| compound | symmetry | method | result |
|---|---|---|---|
| double perovskite Ca2ScTaO6 | - | ML-r2SCAN | elastic tensor component C44 103 GPa |
| Fe2ZnSi | Pmmn, No. 59 | ML-r2SCAN | absolute spin polarisation at the Fermi level 0 % |
| MgCrZr2N4 | P-1, No. 2 | ML-r2SCAN | elastic tensor component C44 147 GPa |
| SrC2S6 | Cmce | ML-r2SCAN | n 2.1 |
| Ca3PdGa3 | C2/m, No. 12 | ML-r2SCAN | elastic tensor component C12 37 GPa |
| La2CuAu6Si | R-3m, No. 166 | ML-r2SCAN | average interband dielectric loss factor ε″ over the 800–2500 nm band 38 |
| CHKP4O | P21/c, No. 14 | ML-r2SCAN+rVV10 | ωLO,max at Γ 2749 cm⁻¹ |
| Sb2Te(0001) [P-3m1] grown on SrPd2(100) [Fd-3m] | - | ML-r2SCAN+rVV10 | smallest cross-interface atomic separation 2.6 Å |